compound & symmetry & system & method & remark & result \\
\hline
melt-quenched amorphous Ti0.45Zr0.38Hf0.11Mg0.06O1.94 & - & - & ML-r2SCAN+rVV10 & a learned potential made the glass & formation energy E_f -3.49 eV/atom \\
CaHf2O5 & Cmcm, no. 63 & substitutional chlorine on the oxygen site (ClO) & ML-hybrid DFT (HSE06) & further charges may be stable & (+/0) defect level above the top of the valence band 5.25 eV \\
RbF(100) grown on CuCl(110) & - & - & ML-r2SCAN+rVV10 with HSE06 band edges & - & band offset VBM(RbF) − VBM(CuCl) -2.39 eV \\
Zr3Nb2SiBiSb & Amm2 & (122) surface & an ML model of the study of adsorption in HSE06+D4 (starting from r2SCAN's structures) & - & S adsorption energy (HSE06+D4) -3.61 eV \\
PdPtCuAl & F-43m & (111) surface & ML-RPBE & - & carbon adsorption energy calculated with the RPBE functional 3.63 eV \\
In2Si2O7 & C2/m, no. 12 & nitrogen at an interstitial site (N_i) & an ML model of the study of a defect (r2SCAN, against HSE06's band edges) & further charges may be stable & defect formation energy for a midgap Fermi level, minimized over the allowed atomic chemical potentials 5.41 eV \\
HfIrCu & Cmcm, no. 63 & - & ML-DFT (r2SCAN) & - & electron-phonon resistivity at 300 K 22.9 micro-ohm cm \\
HfTe2/monolayer PtTe2 contact & - & - & ML-r2SCAN+rVV10 & - & unrelaxed separation energy per unit area 0.25 J m⁻² \\
R-3m PtCoO2(01-12) on C2/c SrGeO3(10-1) & - & - & ML-r2SCAN+rVV10 with HSE06 band edges & this method failed a lab check & electron Schottky barrier 1.43 eV \\
NaBrO4·3H2O & P63mc, no. 186 & - & ML-r2SCAN and r2SCAN+rVV10 & - & static dielectric constant ε0 5.03 \\
Cs2Ba2NaTi2AsF18 & I4/mmm, no. 139 & - & ML-r2SCAN+U & - & electron band mass 29 m₀ \\
La3MoS7 & P212121, no. 19 & La_Mo–Mo_La double antisite, charge: 0 & ML-r2SCAN+U & - & close anti-site pair energy 2.71 eV \\